{"formula": "(112̄0) Ga₇Pt₇Cu₆ surface", "sg": "R3m", "xc": "ML-BEEF-vdW, on RPBE's structures", "adsorption energy of H by BEEF-vdW [eV]": -0.3}
{"formula": "strontium aluminate", "sg": "Fd3̄m", "xc": "ML-HSE06, on the structure from r²SCAN+U", "electronic permittivity": 3.1}
{"formula": "Ba3BiO5", "sg": "P-1", "xc": "ML-r²SCAN+rVV10", "formation energy [eV per atom]": -2.4}
{"formula": "NiLa₃", "sg": "Pnma", "xc": "ML-DFT-r2SCAN", "shear modulus [GPa]": 12}
{"formula": "SmSI(0001) covered by TiSi(001)", "xc": "ML-r²SCAN+rVV10 with HSE06 band edges", "remark": "this method failed a lab check; 4f levels left out", "electron barrier [eV]": 0.3}
{"formula": "a-Y₂O₃–SiO₂–Al₂O₃–Ta₂O₅ (40.3 mol% Y₂O₃, 38.7 mol% SiO₂, 14.5 mol% Al₂O₃, 6.5 mol% Ta₂O₅)", "xc": "ML-DFT-HSE06", "remark": "a learned potential made the glass", "estimated gap with tail states [eV]": 5.4}
{"formula": "CaPdF₆(011̄2) covered by hexagonal La(0001)", "xc": "ML-r²SCAN+rVV10 with HSE06 band edges", "remark": "this method failed a lab check", "electron barrier [eV]": 0.9}
{"formula": "In₃Sb₅S₁₂", "sg": "Cmc2₁", "xc": "ML-HSE06, on the structure from r²SCAN+rVV10", "electronic permittivity in HSE06": 9}
{"formula": "W(110)/Ca-ended orthorhombic perovskite-structured CaSnO₃(010)", "xc": "ML-r²SCAN+rVV10 with HSE06 band edges", "electron barrier [eV]": 0.0}
{"formula": "SnScHf₂", "sg": "P4/mmm", "xc": "ML-DFT-r2SCAN", "estimated band gap [eV]": 0.0}
{"formula": "amorphous Si45B37Ni18 oxide", "xc": "ML-DFT-r2SCAN", "remark": "a learned potential made the glass", "static dielectric constant": 4.4}
{"formula": "yttrium tantalate", "sg": "P2/c", "case": "Ta-site W", "xc": "ML-DD-RSH-CAM", "remark": "further charges may be stable", "transition level above valence band (0/-1) [eV]": 5.2}